Machine-learning estimates, not calculations

diamond cubic silicon, Li(i)-Bi(Si) pair | surrogate HSE (remark: shallow levels aren't counted) | (+2/+1) CTL above the VBM 0.78 eV
alpha-quartz germanium dioxide, Na(Ge)-Al(Ge) pair | surrogate HSE (remark: shallow levels aren't counted) | (−2/−3) CTL below the CBM 1.76 eV
fluorite calcium fluoride, Na(Ca)-Lu(Ca) pair | surrogate HSE (remark: shallow levels aren't counted) | (+1/0) CTL above the VBM 0.85 eV
wurtzite gallium nitride, Cu(i)-Sc(Ga) pair | ML-estimated HSE | binding energy E_b (isolated defects minus complex) for Sc(Ga)^{×} + Cu(i)′ ⇌ (Sc(Ga)–Cu(i))′ 0.45 eV
bixbyite In2O3 in Ia-3, S on O's site next to Y on In's site | surrogate HSE (remark: shallow levels aren't counted) | (+6/+4) CTL above the VBM 0.67 eV
LiTaO3 in R3c, As migration by the interstitial mechanism, rhombohedral, charge +1 | ML-predicted r²SCAN | migration barrier 0.98 eV
2H-MoS2 in P63/mmc, C on S's site next to Zn on Mo's site | estimated HSE (remark: shallow levels aren't counted) | (−2/−3) CTL below the CBM 0.12 eV
β-gallium oxide, Sc(Ga)-Ca(Ga) pair | estimated HSE | binding energy E_b (isolated defects minus complex) for Ca(Ga)^{•} + Sc(Ga)^{×} ⇌ (Ca(Ga)–Sc(Ga))^{•} 0.15 eV